Surrogate-model predictions

Ag (001) on rutile-structured SnO2 (100); ML-estimated r²SCAN+rVV10 (remark: this method failed a lab check: a work of adhesion's change between two substrates); work of separation 0.99 J/m²
CoGe (001) [C2/m]/Sc3InN (110) [Pm-3m]; ML-estimated r²SCAN+rVV10; work of separation 3.37 J/m²
Pm-3m MgAg(111) on P63/mmc Ru(0001); ML-estimated r²SCAN+rVV10; work of separation 2.94 J/m²
Li (100) [Im-3m]/Al2TiO5 (010) [Cmcm]; ML-estimated r²SCAN+rVV10 (remark: this method failed a lab check: work of separation); work of separation 1.54 J/m²
BN (110) [F-43m]/ZrS3 (001) [P2_1/m]; ML-estimated r²SCAN+rVV10; work of separation 0.43 J/m²
CoGa3 (001) [P4_2/mnm]/SrHBr (001) [P4/nmm]; ML-estimated r²SCAN+rVV10 (remark: this method failed a lab check: work of separation); work of separation 0.4 J/m²
NbIr (100) [P4/mmm]/MoS2 (0001) [R3m]; ML-estimated r²SCAN+rVV10 (remark: this method failed a lab check: work of separation); work of separation 1.9 J/m²
P213 CoSi(111) on Fm-3m YH2(111); ML-estimated r²SCAN+rVV10; work of separation 3.33 J/m²
I-42d CuPN2(101) on Fm-3m BaO(100); ML-estimated r²SCAN+rVV10; work of separation 1.58 J/m²
P-4m2 AlInP2(100) [zincblende (110)] on P-1 Nb2Se9(001); ML-estimated r²SCAN+rVV10; work of separation 0.46 J/m²
P-3m1 SnSe2(0001) on C2/c Bi2Ti4O11(201); ML-estimated r²SCAN+rVV10; work of separation 0.22 J/m²
Co2Si (001) [Pnma]/Si (100) [Fd-3m]; ML-estimated r²SCAN+rVV10 (remark: this method failed a lab check: work of separation); work of separation 4.15 J/m²
P63/mmc Sr(10-10) on Pnma SnSe(100); ML-estimated r²SCAN+rVV10 (remark: this method failed a lab check: work of separation); work of separation 0.97 J/m²
Fm-3m Pd(111) on Cmc21 Al4CO4(010); ML-estimated r²SCAN+rVV10 (remark: this method failed a lab check: work of separation); work of separation 1.58 J/m²
V3S (110) [I-42m]/YB6 (110) [Pm-3m]; ML-estimated r²SCAN+rVV10; work of separation 2.77 J/m²
RhSi (110) [P2_13]/YPt3 (110) [Pm-3m]; ML-estimated r²SCAN+rVV10; work of separation 3.93 J/m²